Surrogate-model predictions

ML-r2SCAN+rVV10 run on Ta2Ni(211) [I4/mcm]/Ag3Sn(001) [Pmmn] finished: work of separation W_sep = 3.03 J m⁻²
ML-r2SCAN+rVV10 run on Pmmn TaNi3(010) on Fm-3m TiC(100) finished: work of separation W_sep = 4.59 J m⁻²